Task: estimate the ML-r²SCAN result for NbScSr2O6 in Fm-3m, #225.
Answer: mean electron effective mass 0.73 m_e

Task: estimate the ML-r2SCAN+rVV10 result for Ga16ScCa3Sb2P17 in Cmce, #64.
Answer: mean electron effective mass 0.50 m_e

Task: estimate the ML-r2SCAN, without spin-orbit coupling, over all directions result for MgNa2GeS4 in I-42m, #121.
Answer: mean electron effective mass 0.54 m_e

Q: What does ML-r2SCAN+rVV10 give for Au2Rb6ICl3 in C2/m, #12?
A: The mean electron effective mass is 0.71 m_e.

Q: What does ML-r2SCAN+U give for In2FeTeO6 in P1, #1?
A: The mean electron effective mass is 0.39 m_e.

Task: estimate the ML-r2SCAN+rVV10 result for C15H11ClN4 in P-1, #2.
Answer: mean electron effective mass 6.8 m_e

Task: estimate the ML-r²SCAN result for CaSrGeO4 in C2/m, #12.
Answer: mean electron effective mass 0.46 m_e

Q: What does ML-r²SCAN give for TmY3Se3S3 in I213?
A: The mean electron effective mass is 0.85 m_e.